Estimated by a model fitted to DFT

{"compound": "Cmcm HfSi2(010) on Pm-3m TlCl(110)", "method": "ML-predicted r2SCAN+rVV10", "remark": "this method failed a lab check: work of separation", "work of separation [J/m²]": 1.25}
{"compound": "hexagonal Ti₃Se₄(101̄0) on a trigonal Cs₂PtC₂(112̄0) substrate", "method": "ML-predicted r2SCAN+rVV10", "remark": "this method failed a lab check: work of separation", "work of separation [J/m²]": 1.59}
{"compound": "hexagonal LaCu₂(101̄0) on a rhombohedral Sb(011̄5) substrate", "method": "ML-predicted r2SCAN+rVV10", "work of separation [J/m²]": 1.88}
{"compound": "cubic NiAl(110) on a hexagonal K₃Bi(0001) substrate", "method": "ML-predicted r2SCAN+rVV10", "remark": "this method failed a lab check: work of separation", "work of separation [J/m²]": 0.69}
{"compound": "cubic ZnTe(110) on a rhombohedral B(101̄1) substrate", "method": "ML-predicted r2SCAN+rVV10", "work of separation [J/m²]": 1.66}
{"compound": "full-Heusler Co₂FeSi(110) on an orthorhombic CoGe₂(201) substrate", "method": "ML-predicted r2SCAN+rVV10", "work of separation [J/m²]": 3.25}
{"compound": "orthorhombic CuTe(001) on a tetragonal ZnGeP₂(110) substrate", "method": "ML-predicted r2SCAN+rVV10", "remark": "this method failed a lab check: work of separation", "work of separation [J/m²]": 0.28}
{"compound": "cubic YPt₃(100) on a tetragonal Ba₂ZrO₄(001) substrate", "method": "ML-predicted r2SCAN+rVV10", "remark": "this method failed a lab check: work of separation", "work of separation [J/m²]": 1.95}